formula  symmetry  functional  volume per atom [A^3/atom]
Mo2MnIr  No. 225  ML-r2SCAN  14.7
Ag10TePd6Pt2Au  No. 2  ML-r2SCAN  16.7